Estimates, from a fitted model

Each compound, then its ML-estimated band gap [electron volts]
CuC2O2N1.2I0.8 = 2.5
Na0.25Li0.75EuH3 = 1.5
Zn0.9Co0.1S = 3.1
Nd3CoO7 = 1.6
N0.1P0.9 = 0.9
GaSb2Te4Cl = 0.77
ScNaRb2I6 = 2.8
RhIrCoO6 = 0.44
ReC4O4F = 3.0
K2BaGeO4 (I-42d) = 5.0
Cs2SiCl4Br2 = 4.8
VOI = 1.7
Sr6GeAs2Se8I6 = 1.7
NbEu3O7 = 3.3
Si2IrF = 1.0
Li5NBr1.2Cl0.8 = 3.1